Estimated by a model fitted to DFT

With estimated HSE06, we obtain for the In_Hf-Y_Hf complex in monoclinic HfO2 (remark: shallow levels aren't counted) a transition level above valence band (0/-2) of 1.13 eV.

Calculations on a nearest-neighbor pair of interstitial cobalt and phosphorus in place of one silicon atom in 4H-SiC with surrogate HSE06 yield a binding energy of the +1 complex of 0.2 eV.

Calculations on a complex of an extra, interstitial carbon atom and interstitial cobalt in silicon with surrogate HSE06 yield an energy gain upon C_i(-1) + Co_i(0) → C_i–Co_i(-1) of 1.7 eV.